formula, theory, mass density [g/cm3]
"amorphous Ta–Si–Al–Y–O–N (16.8 at.% Ta, 9.7 at.% Si, 4 at.% Al, 3 at.% Y, 55.1 at.% O and 11.3 at.% N)", an ML model of a learned potential, 5.49
amorphous GaGeSiTe (atomic ratio Ga:Ge:Si:Te = 16:16:15:53), an ML model of a learned potential, 4.82
amorphous Ge18As12Se70, an ML model of a learned potential, 4.00
amorphous Y45Si39Sr16 oxynitride with 35% N, an ML model of a learned potential, 4.26
amorphous As22Ge18Se46S14, an ML model of a learned potential, 3.83
"amorphous Al–La–Si–O (17.1 at.% Al, 15.9 at.% La, 5.8 at.% Si and 61.2 at.% O)", an ML model of a learned potential, 4.44
amorphous Si43Sc33Al24 oxide, an ML model of a learned potential, 2.83
amorphous As45Mg43Ta6La6 oxide, an ML model of a learned potential, 4.14
"amorphous Ba–Si–Ta–O (20 at.% Ba, 14.5 at.% Si, 4.7 at.% Ta and 60.8 at.% O)", an ML model of a learned potential, 4.67
amorphous Ga20Si10Se70, an ML model of a learned potential, 4.03
amorphous S44Sc32La24 oxide, an ML model of a learned potential, 4.03
"amorphous Si–Sc–La–O (24.3 at.% Si, 8.1 at.% Sc, 2.8 at.% La and 64.9 at.% O)", an ML model of a learned potential, 2.85
amorphous GaGeS (atomic ratio Ga:Ge:S = 17:41:42), an ML model of a learned potential, 3.85
amorphous GeAsSbTeS (atomic ratio Ge:As:Sb:Te:S = 7:32:35:11:15), an ML model of a learned potential, 5.18
"amorphous Si–Sc–O–N (31.4 at.% Si, 5.1 at.% Sc, 49.5 at.% O and 14 at.% N)", an ML model of a learned potential, 2.59
"amorphous Si–Ta–O–N (31.4 at.% Si, 3.5 at.% Ta, 52.1 at.% O and 13 at.% N)", an ML model of a learned potential, 2.98
amorphous AlSeS (atomic ratio Al:Se:S = 13:20:67), an ML model of a learned potential, 2.45
"amorphous Ge–Al–O (27.3 at.% Ge, 7.3 at.% Al and 65.5 at.% O)", an ML model of a learned potential, 3.14
amorphous SiTeSe (atomic ratio Si:Te:Se = 23:5:72), an ML model of a learned potential, 3.47
"amorphous Si–Y–Ta–Ti–O (23.9 at.% Si, 6.5 at.% Y, 2 at.% Ta, 1.7 at.% Ti and 65.9 at.% O)", an ML model of a learned potential, 3.09
amorphous Si70Sr18Ti12 oxide, an ML model of a learned potential, 2.76
amorphous SbTe (atomic ratio Sb:Te = 13:87), an ML model of a learned potential, 6.04
"amorphous Al–Ta–Si–O (25.3 at.% Al, 8.7 at.% Ta, 2.2 at.% Si and 63.9 at.% O)", an ML model of a learned potential, 4.39
amorphous Al46Si41Y13 oxynitride with 21% N, an ML model of a learned potential, 3.13